All results below come from a machine-learned surrogate that estimates what the named method would give; none is a calculation or measurement. Some random noise has been added.

The complex binding energy (sum of the two neutral formation energies minus that of the neutral pair) that estimated HSE06 assigns to the Zn_Ge substitutional defect with W substituting for Ge as its nearest neighbour in Ge (Fd-3m) is 0.27 eV.
Modelling a complex of the Ag interstitial and the Re-on-Si substitution at nearest-neighbour separation in Si with estimated HSE06, one finds that the neutral complex binding energy is 2.96 eV.
With the estimated HSE06 functional, the defect-defect binding energy for the Co_Si substitutional defect in the first coordination shell of interstitial Ru in SiGe (remark: all defects neutral) works out to 1.61 eV.
For an interstitial Ag atom held at the dopant-decorated vacancy N3V in silicon (remark: all defects neutral), the estimated HSE06 stepwise interstitial binding energy is about 3.33 eV.
If estimated HSE06 is used for the nearest-neighbour pair of Mn on the Si sublattice and substitutional Ge in Si (remark: all defects neutral), the resulting pairwise binding energy is 0.5 eV.
The pair stabilization energy (energy saved by combining two neutral defects into a neutral complex) that estimated HSE06 assigns to an interstitial Al atom in the first coordination shell of an extra F atom between lattice sites in SiGe, ordered as zinc blende (the real alloy is random) is 1.66 eV.
For the nearest-neighbour pair of one H atom in place of a host Si atom and one O atom in an interstitial position in SiGe, we find the estimated HSE06 pair dissociation energy (energy needed to split the neutral pair into isolated neutral defects) to be 1.4 eV.
Going by estimated HSE06, the interstitial detachment energy (cost of moving the added interstitial far from the cluster, all species neutral) for the F_i defect held at a complex of one vacancy and one P on adjoining lattice sites in germanium should be 1.7 eV.
Q: What is the estimated HSE06 association energy (energy released on pairing, with all species neutral) for a defect pair in Ge with Au occupying one Ge site next to O on the Ge sublattice? A: 1.0 eV.
The value we adopt for the estimated HSE06 trapping energy (energy released when the neutral cluster binds one more neutral interstitial) of the C_i defect added to the vacancy-centred Sb4V cluster in silicon is 0.91 eV.
We consider Co at a site normally held by Ge adjacent to a single B interstitial in germanium, for which the estimated HSE06 binding energy (drop in energy from two distant neutral defects to one neutral pair) is about 2.8 eV.
The estimated HSE06 number for the binding energy (separated minus paired, all defects neutral) of a substitutional Li atom and a substitutional Nb atom side by side in silicon is about 3.52 eV.
Applied to the 1NN complex of Zr occupying one Ge site with the vanadium-on-Si substitution in SiGe, ordered as zinc blende (the real alloy is random) (remark: all defects neutral), estimated HSE06 gives the pair binding energy as 2.4 eV.
